Values estimated by a neural network for real and hypothetical materials (not simulated directly)

When the thallium tungstate (116) surface (I4/mmm, no. 139) is calculated with ML-DFT (r2SCAN), the surface energy is 0.25 J/m2.